Surrogate-model predictions

estimated r2SCAN+rVV10 run on Pnma MoGe2(001) on P4/mcc NbTe4(110) finished: work of separation = 1.5 J/m²
estimated r2SCAN+rVV10 run on Fm-3m YSe(100) on Cmc21 BaZnF4(110) (remark: this method failed a lab check: work of separation) finished: work of separation = 0.9 J/m²